Surrogate-model predictions for known or invented materials.

ML-r2SCAN+rVV10 run on bilayer MgBi2O4 (remark: this method failed a lab check) finished: work of separation = 0.397 J m-2